Estimated by a model fitted to DFT

formula; space group; system; method; remark; result
diamond-cubic germanium; -; complex formed by vanadium at an interstitial site and C on a lattice site; ML-HSE06; shallow levels aren't counted; transition level above valence band (+2/+1) 0.16 eV
alpha-aluminum(III) oxide; R-3c, No. 167; complex formed by a Cl atom occupying an O lattice site and a B atom occupying an Al lattice site; estimated HSE06; -; binding energy (positive if they attract) (B_Al(-2) + Cl_O(-1) → B_Al–Cl_O(-3)) 2.48 eV
diamond cubic elemental silicon; Fd-3m, No. 227; complex formed by N at an interstitial site and Au on a lattice site; ML-HSE06; -; binding energy (positive if they attract) (Fermi level at the valence band's top) 0.91 eV
hafnon (hafnium(IV) silicate); -; hafnium divacancy; ML-HSE06; -; binding energy (positive if they attract) (v_Hf(-2) + v_Hf(0) → v_Hf–v_Hf(-2)) 1.71 eV
h-boron nitride; -; complex formed by Cr at an interstitial site and a N vacancy; surrogate HSE06; -; binding energy (positive if they attract) (Fermi level at the conduction band's bottom) 3.36 eV
zinc-blende cadmium(II) telluride; -; migration of the He interstitial, q=+2; ML-predicted r²SCAN; -; migration barrier 0.63 eV
monoclinic zirconium(IV) oxide; P2_1/c, No. 14; complex formed by Be at an interstitial site and an Al atom occupying a Zr lattice site; surrogate HSE06; shallow levels aren't counted; transition level above valence band (+1/-1) 4.57 eV
fluorite-type cobalt disilicide; -; migration of the Pt_Si–V_Si pair; ML-r²SCAN; -; migration barrier 2 eV
rutile GeO2; P42/mnm; Ag on Ge's site next to interstitial Ni; estimated HSE06; -; binding energy (positive if they attract) (Ag_Ge(0) + Ni_i(+2) → Ag_Ge–Ni_i(+2)) 0.85 eV
wurtzite gallium mononitride; P6_3mc, No. 186; complex formed by a Zn atom occupying a Ga lattice site and a Na atom occupying a Ga lattice site; estimated HSE06; -; binding energy (positive if they attract) (Na_Ga(-2) + Zn_Ga(-1) → Na_Ga–Zn_Ga(-3)) -0.97 eV
rutile tin(IV) oxide; P4_2/mnm, No. 136; complex formed by Cu at an interstitial site and a Cu atom occupying a Sn lattice site; ML-estimated HSE06; shallow levels aren't counted; transition level above valence band (0/-1) 1.58 eV
hexagonal lanthanum sesquioxide; -; complex formed by a Ta atom occupying a La lattice site and a P atom occupying an O lattice site; ML-estimated HSE06; -; binding energy (positive if they attract) (P_O(-1) + Ta_La(+2) → P_O–Ta_La(+1)) 1.35 eV
zinc-blende aluminium arsenide; F-43m, No. 216; complex formed by Ni at an interstitial site and C at an interstitial site; surrogate HSE06; shallow levels aren't counted; transition level above valence band (-1/-2) 1.65 eV
3C-carborundum; F-43m, No. 216; complex formed by a C self-interstitial and a Ga atom occupying a Si lattice site; estimated HSE06; -; binding energy (positive if they attract) (between neutral defects) 2.04 eV
BeO; P63mc; Hf migration by the interstitial mechanism, wurtzite, charge +4; ML-r²SCAN; -; migration barrier 2.79 eV
wurtzite aluminium nitride; -; complex formed by Co at an interstitial site and an Al vacancy; ML-predicted HSE06; -; binding energy (positive if they attract) (v_Al(-3) + Co_i(+1) → v_Al–Co_i(-2)) 3.72 eV
zinc-blende InP; F-43m; Ga on P's site next to Te on P's site; surrogate HSE06; -; binding energy (positive if they attract) (Ga_P(-2) + Te_P(+1) → Ga_P–Te_P(-1)) 0.52 eV
monoclinic hafnium(IV) oxide; -; complex formed by a Lu atom occupying a Hf lattice site and an As atom occupying an O lattice site; estimated HSE06; -; binding energy (positive if they attract) (As_O(+1) + Lu_Hf(-1) → As_O–Lu_Hf(0)) 0.48 eV
zinc-blende boron monoarsenide; -; migration of the Re interstitial, q=0; surrogate r²SCAN; -; migration barrier 2.18 eV
ZnO; P63mc; Mo migration by the interstitial mechanism, wurtzite, charge +4; estimated r²SCAN; -; migration barrier 1.36 eV
bixbyite scandium sesquioxide; -; complex formed by an O vacancy and an Y atom occupying a Sc lattice site; ML-predicted HSE06; shallow levels aren't counted; transition level above valence band (+2/+1) 3.41 eV
monoclinic hafnium zirconate (HfZrO4); Pc, No. 7; complex formed by a Zn atom occupying a Zr lattice site and a Mg atom occupying a Hf lattice site, compositionally ordered alloy; ML-predicted HSE06; shallow levels aren't counted; transition level above valence band (0/-1) 1.21 eV
α-SnO; P4/nmm; Cd on Sn's site next to Cu on Sn's site; estimated HSE06; -; binding energy (positive if they attract) (Cd_Sn(0) + Cu_Sn(0) → Cd_Sn–Cu_Sn(0)) 0.23 eV
bixbyite In2O3; Ia-3; Re on In's site next to interstitial In; ML-estimated HSE06; -; binding energy (positive if they attract) (Re_In(+2) + In_i(+3) → Re_In–In_i(+5)) -1.86 eV